A fitted model's guesses (not simulated directly).

ML-r²SCAN run on Ag6PdO8S [#141], Ag–Pd antisite pair, charge: 0 finished: energy to exchange two nearby atoms = 1.39 eV
ML-r²SCAN run on MnB3Rh9Pb [#1], Mn–Pb antisite pair, charge: 0 finished: energy to exchange two nearby atoms = 0.31 eV
ML-r²SCAN run on W2Be5B4 [Fmmm], W and B on each other's sites, charge: 0 finished: energy to exchange two nearby atoms = 4.23 eV
ML-r²SCAN run on Ca3Mo2O9 [Pnma], Ca and Mo on each other's sites, charge: 0 finished: energy to exchange two nearby atoms = 4.58 eV
ML-r²SCAN run on AgPt2Y2 [#127], Pt–Y antisite pair, charge: 0 finished: energy to exchange two nearby atoms = 3.47 eV
ML-r²SCAN run on Na2Sr2UO2S4 [P-1], Sr and Na on each other's sites, charge: 0 finished: energy to exchange two nearby atoms = 0.54 eV
ML-r²SCAN+U run on MoV2O6 [#136], V–Mo antisite pair, charge: 0 finished: energy to exchange two nearby atoms = 0.35 eV
ML-r²SCAN run on K5Se3 [#87], K–Se antisite pair, charge: 0 finished: energy to exchange two nearby atoms = 3.12 eV
ML-r²SCAN run on AlZr2 [#194], Zr–Al antisite pair, charge: 0 finished: energy to exchange two nearby atoms = 1.81 eV
ML-r²SCAN run on silver aluminate [#166], Ag–Al antisite pair, charge: 0 finished: energy to exchange two nearby atoms = 7.73 eV
ML-r²SCAN run on Li6SbTe2 [#164], Li–Sb antisite pair, charge: 0 finished: energy to exchange two nearby atoms = 1.96 eV
ML-r²SCAN+rVV10 run on Sb8Se9S3 [#2], S–Se antisite pair, charge: 0 finished: energy to exchange two nearby atoms = -0.05 eV